Predictions of a model fitted to DFT:

1. PdGe (palladium monogermanide) (P63/mmc): ML-r²SCAN ω_p 7.4 eV
2. Al2ZnSiC5 (P-3m1), vanadium substituting for Zn: ML-r2SCAN with HSE06 band edges (remark: further charges may be stable) (+1/0) donor level above the valence band 0.7 eV
3. β-Al0.75In0.25GaO3/β-AlGaO3 on β-Al0.75In0.5Ga0.75O3(010): an ML model of a dielectric-dependent hybrid+SOC (remark: this method failed a lab check) ΔE_c (β-AlGaO3 relative to β-Al0.75In0.25GaO3) 0.5 eV
4. L12 Fe3Ge, (1 1 1) surface: ML-RPBE ΔE_OH* (RPBE) -0.3 eV